an ML model of a dielectric-dependent hybrid with spin–orbit coupling predicts that the interface of Na0.5Ag0.5Ta0.5Nb0.5O3 with NaSbO3, strained to La0.5Bi0.5Al0.75Sc0.25O3 (001) (remark: this method failed a lab check) has an electron barrier from the first layer into the second of -0.66 eV.
ML-r2SCAN with HSE06 band edges gives Cr on a 6H-SiC(0001) substrate (remark: this method failed a lab check) an electron barrier of 1.14 eV.
ML-vdW-DF-cx predicts that magnesium manganese vanadium sulfide (MgMnVS4) (space group #44) has an energy of formation of -0.93 eV/atom.
ML-DFT-r2SCAN gives SnO2(N2O4) (space group P21/c) (at 300 K) an isotopically pure lattice thermal conductivity of 1.42 W/(m K).
ML-r2SCAN+rVV10 gives the (01-12) face of sodium bismuth tin telluride (NaBiSnTe3) (space group #156) a surface energy of 0.38 J/m2.
ML-DFT-r2SCAN predicts that the (131) face of calcium uranium arsenide (Ca2UAs3) (space group #12) has a surface energy of 0.65 J/m2.
ML-DFT-r2SCAN gives neutral v_Fe in Fe-Zn compound FeZn4 (space group #229) (Fe-rich) a defect formation energy of 0.95 eV.
ML-r2SCAN+rVV10 gives I-42d CuPN2(110) on P42/mnm ZnF2(100) (remark: this method failed a lab check) a work of separation of 1.17 J/m².
ML-DFT-r2SCAN predicts that amorphous SiO2/HfO2 with a mixed-oxide dipole layer (75% Na, 25% Sn) (remark: a learned potential made the glass; this method failed a lab check; the HfO2 is largely crystalline) has a threshold shift of -1.262 V.
ML-r2SCAN+rVV10 gives LaRh(010) (Cmcm) with a PtTe2(0001) (P-3m1) overlayer (remark: this method failed a lab check) a work of separation of 1.35 J/m².
ML-DFT-r2SCAN predicts that paired Ge-on-Ti and Ti-on-Ge antisites in titanium germanide (Ti3Ge) (space group #86) (charge: 0) has an energy to exchange two nearby atoms of 2.62 eV.
ML-DFT-r2SCAN predicts that C6H9N3O5 (space group #2) has a mean lattice thermal conductivity with one isotope of each element at 300 K by the Boltzmann equation in r2SCAN of 1.61 W/(m K).
ML-DFT-r2SCAN gives Ra3Co(CN)3 (space group #176) (at 300 K) an isotopically pure lattice thermal conductivity of 2.52 W/(m K).
ML-DFT-r2SCAN gives Cu3Ni deposited on a-Al2O3 (remark: a learned potential made the glass) a unrelaxed work of separation of 1.20 J/m².
ML-r2SCAN with HSE06's shift predicts that In63Si37 metallic glass (remark: a learned potential made the glass; this method failed a lab check) has an estimated Tauc gap of 0.68 eV.
ML-r2SCAN+rVV10 gives a-Ta0.85La0.15O1.03N0.88 (remark: a learned potential made the glass) a density of 8.51 g/cm³.